According to ML-r2SCAN, orthorhombic ScGa8CoCu2Au2 [#36] has an elastic shear modulus of 46.4 GPa. At the ML-r2SCAN level, the (0001) surface of OIr3Pd2 [P-3m1] shows a work function Φ of 6.06 eV. According to ML-r2SCAN with HSE06 band edges, a F substitutional on O in monoclinic fergusonite-type HoNbO4 (remark: further charges may be stable; 4f levels left out) has a transition level ε(+/0) measured from the VBM of 4.05 eV. According to ML-r2SCAN, orthorhombic Ba2CaY2Sb4 [#19] has a static dielectric constant κ of 22.6. At the ML-r2SCAN level, non-crystalline Hf0.61W0.15Si0.12Li0.12O1.97 (remark: a learned potential made the glass) shows an ε_s of 14.1. According to ML-r2SCAN+rVV10, MnC4O5N [C2/c] has an E_f of -0.85 eV atom⁻¹. At the ML-HSE06 level, hexagonal K3Cl2F [#176] shows an estimated energy gap of 6.66 eV. At the ML-r2SCAN+rVV10 level, a (150) slab of orthorhombic HfNbInSnF11 [#71] shows a valence band maximum below the vacuum level of 5.21 eV.